# Surrogate-model predictions for real and hypothetical materials (not calculations)

Formula & Space group & Case & Method & Remark & Result \\
\hline
PdRuNb & Cmcm, #63 & - & ML-r2SCAN meta-GGA & - & resistivity times mean free path along worst axis 17.7 ×10⁻¹⁶ Ω m² \\
ordered Zn0.5Hg0.5Se & P-4m2, #115 & Nd on the Hg site, in the growth that favours it most & ML-r2SCAN+rVV10 with HSE06 band edges & further charges may be stable & formation energy with Fermi level at valence band top (charge +1) 0.61 eV \\
Ag5Ga2Ca2Sr2Ge5 & Cmcm, #63 & - & ML-r2SCAN meta-GGA & - & absorption of a small sphere in water (400 to 700 nm) 15.7 μm²/μm³ \\
Ge30H38S12 & P-1 & - & ML-r2SCAN+rVV10 shifted to the HSE06 gap & - & birefringence at 589 nm 0.234 \\
Al3Y3B2O12 & Ia-3d, #230 & - & ML-r2SCAN meta-GGA & - & birefringence 0.000 \\
Ag2La4Ca2SrAs & P3m1, #156 & - & ML-r2SCAN meta-GGA & - & daylight through a 10 nm film 41.3 % \\
CaYSi & P-6m2 & - & ML-r2SCAN meta-GGA & - & width of hyperbolic range 0.000 eV \\
VCa17Ba9O27 & P3m1, #156 & - & ML-GW (G0W0 from r2SCAN) & - & estimated band gap with spin-orbit coupling 2.42 eV \\